Surrogate-model predictions

Crystal, Method, Remark, Interfacial work of separation [J/m^2]
Immm Li2PdO2(001) on R-3m Th3N4(0001), surrogate r²SCAN+rVV10, -, 1.25
film of Au(111) on VC(110) (rock salt structure), surrogate r²SCAN+rVV10, "this method has passed no lab check, and failed one on pairs that react", 2.66
film of Ta(110) on SiO2(0001) (quartz structure), surrogate r²SCAN+rVV10, this method failed a lab check: a work of adhesion's change between two substrates, 0.24
I4/mcm TiSb2(101)/Fm-3m HoAs(100) stack, surrogate r²SCAN+rVV10, -, 0.98